ML-r²SCAN predicts that crystalline Hf3Ni on amorphous HfSiO4 with 2 O/nm² between them (remark: a learned potential made the glass; this method failed a lab check) has an effective work function of 3.92 eV. ML-HSE gives Sr6MnSb2S3O10 in P-1, no. 2 a predicted band gap of 2.10 eV. ML-r²SCAN predicts that the (010) surface of Mg2Ga4Cu2Ni8Se18S3 in Cc has a specific surface energy of 0.52 J/m^2. ML-r2SCAN+U and HSE06 predicts that BaMgCr(PO4)2 in P-1 has a static dielectric constant of 9.5.